Estimated by a model fitted to DFT

Crystal	Method	Remark	W_sep [J/m^2]
SrRuO3 (100)/cubic TaN (100) interface	estimated r²SCAN+rVV10	-	2.5
HoHg (100)/Ru (10-11) interface	estimated r²SCAN+rVV10	-	4
GaAs (111)A/Ge (111) interface	estimated r²SCAN+rVV10	-	1.5
R-3m MoB2(10-11) on R-3m Cs2O(0001)	estimated r²SCAN+rVV10	this method failed a lab check: work of separation	0.7